Surrogate-model predictions

ML-r2SCAN+rVV10 predicts that monoclinic CuAl(11-2) deposited on orthorhombic SrH<sub>2</sub>(011) (remark: this method failed a lab check: work of separation) has a work of interfacial separation of 1.64 J/m^2.